Surrogate-model predictions

crystal & symmetry & system & theory & remark & result \\
\hline
GaN & - & C interstitial adjacent to P incorporated on the Ga sublattice & estimated HSE06 hybrid DFT & shallow levels aren't counted & (+2/+1) level relative to the valence band maximum 1.68 eV \\
monoclinic HfO2 & P21/c & Ta on Hf's site next to interstitial Cu & ML-predicted HSE06 hybrid DFT & - & binding energy E$_{b}$ (neutral defects, positive means attraction) 0.66 eV \\
bixbyite In$_{2}$O$_{3}$ & - & N interstitial adjacent to Al incorporated on the In sublattice & ML-HSE06 hybrid DFT & - & binding energy E$_{b}$ (neutral defects, positive means attraction) 0.55 eV \\
beta-Ga$_{2}$O$_{3}$ & - & I incorporated on the O sublattice adjacent to C incorporated on the O sublattice & ML-estimated HSE06 hybrid DFT & - & binding energy E$_{b}$ (C$_\text{O}$ (q = +4) + I$_\text{O}$ (q = +1) ⇌ (C$_\text{O}$-I$_\text{O}$) (q = +5), positive means attraction) -1.09 eV \\
3C-SiC & F-43m, cubic & vanadium incorporated on the Si sublattice adjacent to P incorporated on the Si sublattice & estimated HSE06 hybrid DFT & shallow levels aren't counted & (+1/0) level relative to the valence band maximum 1.46 eV \\
C & Fd-3m & Si on C's site next to interstitial Cl & ML-HSE06 hybrid DFT & - & binding energy E$_{b}$ (E$_{F}$ = E$_{v}$ + E$_{g}$/2, positive means attraction) 0.32 eV \\
tetragonal TiO$_{2}$ & P4$_{2}$/mnm, tetragonal & diffusion of interstitial W, rutile, 2+ charge state & estimated HSE06 hybrid DFT & - & migration barrier 1.83 eV \\
monoclinic ordered Hf$_{0.5}$Zr$_{0.5}$O$_{2}$ & Pc, monoclinic & Y incorporated on the Zr sublattice adjacent to N incorporated on the O sublattice, alloy with ordered site occupancy & surrogate HSE06 hybrid DFT & - & binding energy E$_{b}$ (N$_\text{O}$ (q = +3) + Y$_\text{Zr}$ (q = -1) ⇌ (N$_\text{O}$-Y$_\text{Zr}$) (q = +2), positive means attraction) 0.59 eV \\